monoclinic RbHgI3 in C2/m, No. 12 by ML-r2SCAN with spin–orbit coupling => valence-band spin-splitting coefficient α 0.0000 eV Å
orthorhombic P2S3O in P212121, No. 19 by ML-r2SCAN with spin–orbit coupling => valence-band spin-splitting coefficient α 0.0725 eV Å
tetragonal BeHfN2 in I41/amd, No. 141 by ML-r2SCAN with spin–orbit coupling => valence-band spin-splitting coefficient α 0.0000 eV Å
trigonal SrCaCr2O8 in P-3m1, No. 164 by ML-r2SCAN with spin–orbit coupling => valence-band spin-splitting coefficient α 0.0000 eV Å
monoclinic Y2Sc4C3Se3 in C2/c, No. 15 by ML-r2SCAN with spin–orbit coupling => valence-band spin-splitting coefficient α 0.0000 eV Å
Tl2Nb3Cl9 in C2/m by ML-r2SCAN with spin–orbit coupling => valence-band spin-splitting coefficient α 0.0000 eV Å
C10H10ClPbO4 in P21/m by ML-r2SCAN with spin–orbit coupling => valence-band spin-splitting coefficient α 0.0000 eV Å
Si2H8Y2F6TlNO in Cmcm by ML-r2SCAN with spin–orbit coupling => valence-band spin-splitting coefficient α 0.0000 eV Å
monoclinic C8H10Ag2S10 in P21/c, No. 14 by ML-r2SCAN with spin–orbit coupling => valence-band spin-splitting coefficient α 0.0000 eV Å
monoclinic BaAlBiS4 in P21/m, No. 11 by ML-r2SCAN with spin–orbit coupling => valence-band spin-splitting coefficient α 0.0000 eV Å
Cu2GaErSe4 in I-4 by ML-r2SCAN with spin–orbit coupling => valence-band spin-splitting coefficient α 0.1636 eV Å
monoclinic Al3In6HgF16 in C2/m, No. 12 by ML-r2SCAN with spin–orbit coupling => valence-band spin-splitting coefficient α 0.0000 eV Å
K6HgI8 in R-3 by ML-r2SCAN with spin–orbit coupling => valence-band spin-splitting coefficient α 0.0000 eV Å
Cu2ZnGeTe2S2 in P1 by ML-r2SCAN with spin–orbit coupling => valence-band spin-splitting coefficient α 0.6950 eV Å
tetragonal Cs10H4Pt5C10 in I-42d, No. 122 by ML-r2SCAN with spin–orbit coupling => valence-band spin-splitting coefficient α 0.0827 eV Å
triclinic C12Cs11ClO4S in P-1, No. 2 by ML-r2SCAN with spin–orbit coupling => valence-band spin-splitting coefficient α 0.0000 eV Å